Surrogate-model predictions for real and hypothetical materials (not calculations)

LiCaAlTeO6 (R3, No. 146) was studied in ML-HSE06 hybrid DFT, where its estimated energy gap equals 4.86 eV.
S_i in Ca8Sn8Te3S21 (Pnma, No. 62) was studied in ML-HSE06 hybrid DFT (remark: further charges may be stable), where its charge-state transition level (+/0) referenced to the VBM equals 0.47 eV.
Within ML-r2SCAN meta-GGA, neutral v_Ni in Ni4Al (P213, No. 198) (Ni-rich) is found to have an E_form of 1.28 eV.
Within ML-HSE06 + SOC, the interface of Mg0.3125Cd0.0625Zn0.625O with MgZnO (Mg content 18.75%), coherently strained to (0001)-oriented ZnO (remark: this method failed a lab check) is found to have a conduction band discontinuity ΔEc (positive if higher in Mg0.1875Zn0.8125O) of -0.01 eV.
Within ML-r2SCAN with hybrid band edges, amorphous Sr0.8Ti0.2O1.2 on 4H-SiC (remark: a learned potential made the glass; this method failed a lab check) is found to have an electron barrier height of -0.26 eV.
Within ML-r2SCAN+rVV10, the thallium (10-10)/1L zirconium nitride chloride contact is found to have an unrelaxed work of separation W_sep of 0.32 J/m2.
Within ML-r2SCAN+rVV10, neutral v_Tl in CsTlCl4 (P21/c, No. 14) (Tl-rich) is found to have an E_form of 4.24 eV.
monolayer MoTe2 on In(001) was studied in ML-r2SCAN+rVV10, where its unrelaxed work of separation W_sep equals 0.41 J/m2.